Properties predicted by machine learning for known or invented materials (not calculations).

compound; space group; functional; G-modulus [GPa]
La4IrIn12; Im-3m; ML-r²SCAN; 40.3
Al8DyLi4; I4/mmm, no. 139; ML-r²SCAN; 50
Zn8Pt2Co; Immm, no. 71; ML-r²SCAN; 42.8
BiHfBa2O6; Fm-3m, no. 225; ML-r²SCAN; 83
In5Ga6; C2/m; ML-r²SCAN; 11.0
Zn3CaF8; Cm, no. 8; ML-r²SCAN; 20.5
ZnKAsO4; P63, no. 173; ML-r²SCAN; 20.0
YTlP2Se6; P21, no. 4; ML-r2SCAN+rVV10; 14.6